Estimates, from a fitted model

Each compound, then its ML-estimated indentation hardness [GPa]
Ta0.89Mo0.11 is 3.1
Pt0.64Co0.36 is 2.1
Re0.72Os0.28 is 7.0
Ta5SiB2 is 23
TiAs2 (titanium diarsenide) is 6.6
H2Se (hydrogen selenide) is 0.8
Al0.95Hf0.05 is 2.9
CeMn2Ni2 (#139) is 3.8
TaW5 is 5.6
V3Al2 is 5.7
YbRh3 (#166) is 2.3
Ti0.82Ta0.1Al0.38Si0.7 is 11
NbVAgMoW (#229) is 5.3
Zr0.4Nb0.6Si2 is 11
Hf0.004Cr0.2Fe0.396Ni0.4 is 2.0
H6I2MgNa2O8 is 2.0
HoCdTm4 is 1.2
Cs2TiCu2Te4 (P42/mcm) is 2.0
Bi5ClS7 (#14) is 1.0
Mn2.15Pt2.5Ir2.5B2 is 6.5
Hf0.39Zr0.61B2 is 20
Mn2N (dimanganese nitride) is 9
AuAlNb (#15) is 6.8
Sr3Ga2P6H6O18 is 4.5
Fe4Ga13 is 5.8
Os0.8Ru0.2 is 6.0
CsZn0.96Ca0.04P is 2.9
Na3Al2 is 1.5
BiAsS4 is 1.2
PbSO3.8N0.2 is 1.5
CHo2Ir4Pd2 is 7.2
Ba5Mg5Al12Fe4Si6 is 5.8